crystal  symmetry  system  functional  E$_{sol}$ relative to the pure solute element [eV]
Cu  Fm-3m  dilute W solute  ML-DFT (r2SCAN)  2.58